Neural-network predictions for possibly hypothetical materials:

formula; space group; method; optical absorption per unit volume of a small spherical particle in water between 400 and 700 nm [μm²/μm³]
Mg8CuMn2; #157; ML-r2SCAN; 12.7
SrLaIr2In4; I4/mmm; ML-r2SCAN; 16.8
MgCrGe6; P63mc; ML-r2SCAN; 7.96
Hf3Pt2Zn4; #12; ML-r2SCAN; 15.7
TaNb3Ni4Ir8; P42/nnm; ML-r2SCAN; 7.35
Pr5Ru2B6; Cmc21; ML-r2SCAN; 13.3
La2Y11Mg2Zn3Ir3; P-4m2; ML-r2SCAN; 20.0
CuNb5; #166; ML-r2SCAN; 12.4
La2Pt4Zn3Au; #115; ML-r2SCAN; 19.1
La3Ge2Ga9; Immm; ML-r2SCAN; 11.5
BaSn2As2; #166; ML-r2SCAN+rVV10; 7.33
Ti4Ga2CO; #164; ML-r2SCAN; 14.7
MgZr3Rh4; #166; ML-r2SCAN; 13.3
Sc2ZrRh; #63; ML-r2SCAN; 17.0
LaRh; #194; ML-r2SCAN+rVV10; 11.5
Ba2CaGa4Si2Sn18; #123; ML-r2SCAN; 8.98
Y7ScIn2Se6; #166; ML-r2SCAN; 25.6
MgCoNiTi; #216; ML-r2SCAN; 12.4
Ti7V6N13; #160; ML-r2SCAN; 22.0
In7Ga7Cu10; #55; ML-r2SCAN; 9.1
YTi5Al6; Immm; ML-r2SCAN; 15.4
Mg3Si2BiSb3; #160; ML-r2SCAN+rVV10; 8.00
Y2Mg10Pt3Rh8; P4; ML-r2SCAN; 22.3
Ni4InC2S; #187; ML-r2SCAN; 15.6
LaY2P6Pd7Pt14; #12; ML-r2SCAN; 15.5
Hf2Ni2P2InAl; #115; ML-r2SCAN; 12.5
W3CaZn4; P4/mmm; ML-r2SCAN; 11.3
BaNdCdBiRh2; #8; ML-r2SCAN; 16.0
Ca2LaFe3As2Se2; #115; ML-r2SCAN; 14.5
La8GaZn2; #12; ML-r2SCAN; 15.1
BaSrPdSi3; Fmmm; ML-r2SCAN; 15.6
V5Ir6Ag; Immm; ML-r2SCAN; 7.33